# Machine-learning estimates for possibly hypothetical materials

With ML-HSE06, we obtain for strontium iron carbide (Sr₂FeC₆) [R3̄m] a static k value of 15.